Calculated results with some random noise added

## o-HfO₂ (Pca2₁), Al–Sc complex (Al(Hf)–Sc(Hf))
approximate HSE06 hybrid DFT results
remark: the host may rearrange around Al_Hf–Sc_Hf(0)
binding energy (positive if they attract) (Al_Hf(0) + Sc_Hf(0) → Al_Hf–Sc_Hf(0)): 1.13 eV

## GaN, Ca–In complex (Ca(Ga)–In(Ga))
approximate HSE06 hybrid DFT results
binding energy (positive if they attract) (Ca_Ga(-1) + In_Ga(0) → Ca_Ga–In_Ga(-1)): 0.43 eV

## BN (F-43m), C–C complex (C(B)–C(B))
approximate HSE06 hybrid DFT results
remark: some electrons of C_B–C_B(-4) may be the host's own; C_B–C_B(-4) may not be converged
binding energy (positive if they attract) (C_B(-1) + C_B(-1) + 2 e⁻ → C_B–C_B(-4)): 1.06 eV

## rhombohedral LaAlO3 (R-3c), Ca on La's site next to a vacancy of La
approximate HSE06 hybrid DFT results
remark: Ca_La–v_La(-4) may not be converged
binding energy (positive if they attract) (Ca_La(-1) + v_La(-3) → Ca_La–v_La(-4)): -0.52 eV